Estimated by a model fitted to DFT

Formula	Functional	Remark	Interface separation energy [J m-2]
P4/mmm SrNb4O6(001) on I4/mcm Co2B(110)	ML-predicted r2SCAN+rVV10	-	1.9
SrMg(110)/CaMg2N2(10-11) interface	ML-predicted r2SCAN+rVV10	this method failed a lab check: work of separation	0.8
TaGe2(0001)/trigonal GeO2(10-11) interface	ML-predicted r2SCAN+rVV10	this method failed a lab check: work of separation	2.1
P4/nmm ZrS(001) on Pm-3m MgAg(110)	ML-predicted r2SCAN+rVV10	-	0.8
Zr2N2S(0001)/MgO2H2(0001) interface	ML-predicted r2SCAN+rVV10	-	0.6
fcc Co(100)/Y3Ge5(011) interface	ML-predicted r2SCAN+rVV10	-	3.4
Cmcm YGe(001) on Pm-3n Nb3Sn(100)	ML-predicted r2SCAN+rVV10	-	2.8
P-6m2 NbN(10-10) on P63/mmc AlTi4N3(0001)	ML-predicted r2SCAN+rVV10	-	5
PdHg(101)/TiO(20-1) interface	ML-predicted r2SCAN+rVV10	-	2.2
Co2FeAl(111)/SrGa2Te4(010) interface	ML-predicted r2SCAN+rVV10	this method failed a lab check: work of separation	1.3
MgB2(10-10)/HfS3(001) interface	ML-predicted r2SCAN+rVV10	this method failed a lab check: work of separation	1.4
Pm-3n V3Si(100) on Pm-3m TbMg(100)	ML-predicted r2SCAN+rVV10	-	3
SrMg(100)/SrCaSi(001) interface	ML-predicted r2SCAN+rVV10	this method failed a lab check: work of separation	1.1
R-3m AgScO2(11-20) on Immm Rb2PtS2(011)	ML-predicted r2SCAN+rVV10	-	0.6
PdCu3(110)/Dy(0001) interface	ML-predicted r2SCAN+rVV10	-	3.7
Cmcm YGe3(010) on Pm-3m Ti3AlN(110)	ML-predicted r2SCAN+rVV10	-	4.1